Within ML-r2SCAN+U, Cu8MnO9 (space group P-31m) is found to have an estimated bandgap energy of 0.49 eV.
Au(111) on a TiH2(101) substrate was studied in ML-r2SCAN+rVV10 (remark: this method failed a lab check), where its work of interfacial separation equals 2.10 J/m2.
Within ML-r2SCAN+D3, amorphous GeSiS (atomic ratio Ge:Si:S = 30:8:62) (remark: a learned potential made the glass) is found to have an estimated band gap (tail states excluded) of 2.28 eV.
Within ML-r2SCAN, Na3Be6Ga3Si7O26 (space group P1) is found to have an electronic part of the relative permittivity at the r²SCAN level of 2.62.
KMg3In12Fe3Au2 (space group Cc) was studied in ML-r2SCAN, where its estimated bandgap energy equals 0.00 eV.
Within ML-HSE06 with spin–orbit coupling, the junction between Cd0.75Zn0.25Te and CdTe, (001) orientation, at the in-plane lattice constant of CdTe (remark: this method failed a lab check) is found to have a valence-band edge of Zn0.25Cd0.75Te above that of CdTe of 0.05 eV.
monolayer InSe on IrTe2 was studied in ML-r2SCAN+rVV10, where its unrelaxed work of separation W_sep equals 0.28 J/m2.
A (11-1) slab of CaZnS2 (space group C2/c) was studied in ML-r2SCAN+rVV10, where its surface energy equals 0.62 J/m2.
Within an ML model of a learned potential, amorphous Al28.17Sc8.33Si2.38Sr0.79O60.32 is found to have a ρ_mass of 3.12 g/cc.
Within ML-r2SCAN, Hf6HN5 (space group C2/m) is found to have an electron-phonon resistivity at 300 K of 28.7 μΩ·cm.
amorphous Hf-Te-Ge-O (cation ratio Hf:Te:Ge = 91:5:4) was studied in ML-r2SCAN (remark: a learned potential made the glass), where its ε_s equals 18.6.
Within ML-r2SCAN+rVV10, the (010) surface of Mn2NiSb (space group Pmn21) is found to have a workfunction of 4.26 eV.